- PbTi0.25Ge0.75O3–AgNbO3 heterointerface on a (001) NdGaO3 substrate: an ML model of a dielectric-dependent hybrid+SOC (remark: this method failed a lab check) conduction band offset E_c(AgNbO3) − E_c(PbTi0.25Ge0.75O3) -0.62 eV
- non-crystalline Ge3Si11S86 (at.%): ML-r2SCAN+D3 (remark: a learned potential made the glass) estimated E_gap (excl. tail states) 2.58 eV
- W, dilute Si impurity: ML-r2SCAN heat of solution with respect to the pure elemental solute 0.53 eV
- amorphous Al42Sc32S26 oxide: an ML model of a learned potential density (d) 3.12 g/cc
- NiBr2 (space group R-3m), (0001) surface, from the bulk band edges: ML-HSE06 ionisation energy 7.38 eV
- MgZn2BeS4 (space group I-42m): ML-r2SCAN+rVV10 E_f -1.19 eV/atom
- Y3Cd/Al2O3 gate stack: ML-r2SCAN (remark: a learned potential made the glass) ideal work of separation with unrelaxed surfaces 3.58 J m-2
- (10-10)-oriented CoNb2N3 surface (space group P-62m): ML-r2SCAN+rVV10 vacuum work function 4.20 eV
- Ru2As3P (space group Pm), Ru vacancy, in the growth regime where the defect forms most readily: ML-r2SCAN with HSE06 band edges (remark: further charges may be stable) ΔH_f (E_F = E_VBM + E_g/2) 2.77 eV
- In4GeTe4 (space group I-43m), Te vacancy: ML-HSE06 (remark: further charges may be stable) transition level ε(0/1+) measured from the VBM 0.55 eV
- non-crystalline Ge25Si17Te58 (at.%): ML-r2SCAN+rVV10 (remark: a learned potential made the glass) mass per unit volume 4.87 g/cc
- BaAgScS3 (space group Pnma), neutral Sc vacancy, Sc-rich: ML-r2SCAN+rVV10 formation enthalpy 7.58 eV
- Nb4WC4 (space group I-43m): ML-PBEsol estimated E_gap 0.00 eV
- Ti6SnGeN (space group Fm-3m), neutral Ti vacancy, Ti-rich: ML-r2SCAN formation enthalpy 1.21 eV
- KPt2Ge2 (space group I4/mmm): ML-r2SCAN K_0 54 GPa
- Cs3RbMo2O8 (space group P-3m1): ML-r2SCAN E_f -2.27 eV/atom